Formula & Space group & System & Functional & Remark & (0/−) defect level above the top of the valence band [eV] \\
\hline
Ag2HfTeSe2 & Cmc21 & Al on Hf's site & ML-r²SCAN+rVV10 with HSE06 band edges & further charges may be stable & 0.11 \\
Rh$_{2}$O$_{3}$(II) & - & interstitial rhodium & ML-hybrid DFT (HSE06) & further charges may be stable & 2.23 \\
Ba3(BO3)As & P63/mmc & K on Ba's site & ML-DD-RSH-CAM & further charges may be stable & 0.27 \\
triclinic Bi$_{2}$S$_{6}$O$_{21}$ & #2 & tin-for-bismuth substitution & ML-r²SCAN with HSE06 band edges & further charges may be stable & 2.61 \\
trigonal Ga$_{3}$Sr$_{3}$SbSi$_{2}$O$_{14}$ & #150 & europium-for-gallium substitution & ML-r²SCAN with HSE06 band edges & further charges may be stable & 4.61 \\
tetragonal GaCd$_{2}$AgSe$_{4}$ & #121 & magnesium-for-gallium substitution & ML-r²SCAN+rVV10 with HSE06 band edges & further charges may be stable & 0.08 \\
monoclinic B$_{5}$C$_{2}$ & #5 & interstitial carbon & ML-r²SCAN with HSE06 band edges & further charges may be stable & 2.37 \\
monoclinic InCs$_{3}$Se$_{3}$ & #12 & cesium on the selenium site & ML-r²SCAN+rVV10 with HSE06 band edges & further charges may be stable & 2.32 \\
cubic Al$_{4}$InCuS$_{8}$ & #216 & sulfur monovacancy & ML-r²SCAN+rVV10 with HSE06 band edges & further charges may be stable & 1.85 \\
tetragonal AlGa$_{2}$Sb$_{3}$ & #119 & nitrogen-for-antimony substitution & ML-hybrid DFT (HSE06) & further charges may be stable & 0.79 \\
tetragonal ZnCu$_{2}$GeSe$_{4}$ & #121 & neodymium-for-zinc substitution & ML-r²SCAN with HSE06 band edges & further charges may be stable; 4f levels left out & 0.89 \\
rhombohedral Y$_{2}$Si$_{7}$O$_{2}$ & #166 & yttrium on the oxygen site & ML-hybrid DFT (HSE06) & further charges may be stable & 1.02 \\
trigonal ZnCaO$_{2}$ & #152 & boron-for-zinc substitution & ML-r²SCAN with HSE06 band edges & further charges may be stable & 4.18 \\
monoclinic ZnCaSi$_{2}$O$_{6}$ & #15 & nitrogen-for-oxygen substitution & ML-hybrid DFT (HSE06) & further charges may be stable & 1.84 \\
BeAg2SiS4 & I-4, tetragonal & N(S) & ML-r²SCAN with HSE06 band edges & further charges may be stable & 0.54 \\
Ca2Y2O5 & P21/m & V on Y's site & ML-r²SCAN with HSE06 band edges & further charges may be stable & 4.04 \\
cubic ordered In$_{0.25}$Al$_{0.75}$Sb & #215 & carbon-for-antimony substitution & ML-hybrid DFT (HSE06) & further charges may be stable & 0.05 \\
monoclinic SiTe$_{2}$ & #14 & tungsten-for-silicon substitution & ML-hybrid DFT (HSE06) & further charges may be stable & 1.22 \\
monoclinic SnTi$_{3}$Sr$_{2}$O$_{9}$ & #6 & carbon-for-oxygen substitution & ML-hybrid DFT (HSE06) & further charges may be stable & 1.15 \\
cubic Rh$_{2}$ZnSe$_{4}$ & #227 & cobalt-for-rhodium substitution & ML-hybrid DFT (HSE06) & further charges may be stable & 0.49 \\
RuB26N27 & Cm & interstitial H & ML-hybrid DFT (HSE06) & further charges may be stable & 2.42 \\
wurtz-stannite HgCu$_{2}$SiSe$_{4}$ & - & mercury on the silicon site & ML-r²SCAN with HSE06 band edges & further charges may be stable & 0.21 \\
monoclinic PdGeO$_{4}$ & #12 & germanium monovacancy & ML-r²SCAN+rVV10 with HSE06 band edges & further charges may be stable & 1.99 \\
A-type Sc$_{2}$O$_{3}$ & - & barium-for-scandium substitution & ML-hybrid DFT (HSE06) & further charges may be stable & 0.83 \\
rhombohedral Ra$_{2}$CaB$_{2}$Se$_{6}$ & #166 & lanthanum-for-radium substitution & ML-hybrid DFT (HSE06) & further charges may be stable & 2.46 \\
orthorhombic AlLiNa$_{2}$As$_{2}$ & #64 & lithium monovacancy & ML-hybrid DFT (HSE06) & further charges may be stable & 0.06 \\
tetragonal GaAgS$_{2}$ & #122 & tin-for-gallium substitution & ML-r²SCAN with HSE06 band edges & further charges may be stable & 1.91 \\
monoclinic Nb$_{2}$SnO$_{6}$ & #15 & indium-for-tin substitution & ML-r²SCAN with HSE06 band edges & further charges may be stable & 1.28 \\
trigonal CoAgSe$_{2}$ & #150 & interstitial selenium & ML-hybrid DFT (HSE06) & further charges may be stable & 0.78 \\
cubic Zr$_{3}$N$_{4}$ & #220 & chromium-for-zirconium substitution & ML-r²SCAN with HSE06 band edges & further charges may be stable & 0.56 \\
rhombohedral ZrY$_{2}$CaO$_{6}$ & #146 & platinum-for-zirconium substitution & ML-r²SCAN with HSE06 band edges & further charges may be stable & 3.68 \\
rhombohedral InMg$_{3}$N$_{3}$ & #160 & copper-for-magnesium substitution & ML-hybrid DFT (HSE06) & further charges may be stable & 1.19 \\